A fitted model's guesses for materials that may not exist

ML-r²SCAN+rVV10 run on Rb₃AuO(110) [Pm3̄m]/Pd₃B(010) [Pnma] stack (remark: this method failed a lab check) finished: work of separation per unit area = 1.18 J/m^2
ML-r²SCAN+rVV10 run on Sr₃As₄(010) [Fdd2]/GeSb₂Te₄(0001) [R3̄m] stack (remark: this method failed a lab check) finished: work of separation per unit area = 0.46 J/m^2
ML-r²SCAN+rVV10 run on YSi₂(101̄1) [P6/mmm]/ZnGeP₂(110) [I4̄2d] stack (remark: this method failed a lab check) finished: work of separation per unit area = 1.13 J/m^2
ML-r²SCAN+rVV10 run on Pt(111) [Fm3̄m]/Ta₂N(0001) [P3̄1m] stack (remark: this method failed a lab check) finished: work of separation per unit area = 6.44 J/m^2